These calculated values have been blurred a little, so none is exact

When a defect pair of a fluorine substitutional on oxygen and a scandium substitutional on hafnium in ferroelectric orthorhombic HfO2 is calculated with approximate HSE06, the (1+/0) CTL below the CBM is 5.39 eV.

We ran approximate HSE06 on a defect pair of a chlorine substitutional on oxygen and hydrogen in an interstitial position in corundum (Al2O3) (remark: at or just beyond a band edge in HSE06) and found that its (0/2-) CTL above the VBM is 8.14 eV.